A fitted model's guesses for possibly hypothetical materials (not first-principles results)

Calculations on MgPd on GaN(000-1) with ML-r2SCAN meta-GGA yield an interface energy per unit area of 1.52 J/m².

With ML-r2SCAN with HSE06's shift, we obtain for 78ZrO₂-22CaO glass (mol%) (remark: a learned potential made the glass; this method failed a lab check) a predicted optical band gap (Tauc) of 5.21 eV.

With ML-r2SCAN meta-GGA, we obtain for triclinic SrPt₂Sn₂ (P1̄, no. 2) an enthalpy of formation of -0.82 eV/atom.

Calculations on Si₆₄H₂₀N₁₀Zr₆ glass (density 2.258 g/cm³) with ML-r2SCAN+rVV10 (remark: a learned potential made the glass) yield a formation energy E_f of -0.07 eV/atom.